# Machine-learning estimates for possibly hypothetical materials

Calculations on the point defect Li_{Ca} in orthorhombic Ga₂CaO₄ in Pna2₁ with ML-DD-RSH-CAM (remark: further charges may be stable) yield a transition level above valence band (0/-1) of 2.68 eV.
With ML-DD-RSH-CAM, we obtain for the point defect As_{S} in monoclinic P₂S₇ in P2₁/c (remark: further charges may be stable) a transition level above valence band (0/-1) of 2.47 eV.
With ML-HSE06, we obtain for the point defect Al_{Zn} in orthorhombic Zn₅Te₄S in Imm2 (remark: further charges may be stable) a transition level above valence band (0/-1) of 1.98 eV.
Calculations on the point defect Na_{In} in tetragonal InNaS₂ in I4̄2d with ML-HSE06 (remark: further charges may be stable) yield a transition level above valence band (0/-1) of 1.01 eV.
With ML-r2SCAN with HSE06 band edges, we obtain for the point defect Sn_{Sc} in orthorhombic Sc₂Sr₂O₅ in Pnna (remark: further charges may be stable) a transition level above valence band (0/-1) of 3.57 eV.
Calculations on the point defect Cr_{Pb} in monoclinic PbBa₅S₆ in C2/m with ML-r2SCAN+rVV10 with HSE06 band edges (remark: further charges may be stable) yield a transition level above valence band (0/-1) of 2.60 eV.
Calculations on the point defect C_{N} in cubic Sr₂NF in Fd3̄m with ML-r2SCAN with HSE06 band edges (remark: further charges may be stable) yield a transition level above valence band (0/-1) of 1.97 eV.
Calculations on the point defect P_{Te} in orthorhombic Cs₂Te₃ in Cmc2₁ with ML-r2SCAN+rVV10 with HSE06 band edges (remark: further charges may be stable) yield a transition level above valence band (0/-1) of 1.14 eV.